| crystal | symmetry | case | method | E_surf [J/m²] |
|---|---|---|---|---|
| KPt4Cu | P-6m2 | (10-10) surface | ML-r2SCAN meta-GGA | 1.23 |
| Sc3Te6AtPb2 | C2/c | (110) facet | ML-r2SCAN meta-GGA | 0.30 |
| Tl2HfTi3O9 | P63/m | (10-10) surface | ML-r2SCAN meta-GGA | 0.75 |
| Al7TiLi8Si8 | F-43m | (331) facet | ML-r2SCAN meta-GGA | 0.89 |
| SiGe51 | P1 | (10-1) facet | ML-r2SCAN meta-GGA | 1.10 |
| Ag2Sr2Te3 | C2/m | (100) facet | ML-r2SCAN meta-GGA | 0.39 |
| CdAg6Li | P4/mmm | (212) facet | ML-r2SCAN meta-GGA | 0.91 |
| Ta5ScC6 | C2/m | (131) facet | ML-r2SCAN meta-GGA | 1.69 |
| TiIn4MgRb6S12 | P2/m | (100) facet | ML-r2SCAN meta-GGA | 0.29 |
| Ga2PtZr2 | P4/mbm | (100) facet | ML-r2SCAN meta-GGA | 2.01 |
| copper indium telluride | I-42d | (110) facet | ML-r2SCAN meta-GGA | 0.35 |
| Ga4SiO8 | C2/m | (001) facet | ML-r2SCAN+rVV10 | 1.19 |
| Bi8PdSr4 | Pmm2 | (001) facet | ML-DFT (PBEsol) | 0.45 |
| Al5CdZn5Ca4Li4RbTe20 | I-4 | (122) facet | ML-r2SCAN meta-GGA | 0.35 |
| Hf2Nb4Fe7 | R-3m | (12-38) surface | ML-r2SCAN meta-GGA | 2.67 |
| AgTi4Se8 | R-3m | (10-14) surface | ML-DFT (PBEsol) | 0.31 |